Estimates, from a fitted model

# ML-estimated thermal conductivity κ [W m⁻¹ K⁻¹]; ML-estimated Debye temperature [kelvins]; ML-estimated average atomic volume [Å³]
TlRh$_{0.92}$Ir$_{0.08}$Te$_{2.04}$ | 0.88 150 25.9
Ti$_{2.9}$Nb$_{0.1}$F$_{3.71}$O$_{0.22}$ | 2.50 440 12.23
BSbSe$_2$O | 1.69 170 22.3
Cu$_3$NbS$_{3.44}$Se$_{0.56}$ | 2.82 290 20.4
HfCoBi | 8.8 280 19.34
Ca2Pd5C2O14 | 4.30 360 11.88
Sm3NbO7 [Fm-3m] | 0.97 430 13.94
CsH$_2$TeNO$_3$ | 0.75 190 15.96